compound; symmetry; method; bulk modulus B_0 [GPa]
Cu₄Se₄Ti; I-42m; ML-r2SCAN meta-GGA; 73
CoGaGdSc₂Si₃; P-3m1; ML-r2SCAN meta-GGA; 104